Ag2SnSe2S (space group Cmc2_1)
functional: ML-r2SCAN+rVV10 shifted to the HSE06 gap
direct optical absorption onset E_onset at 1 μm⁻¹: 0.91 eV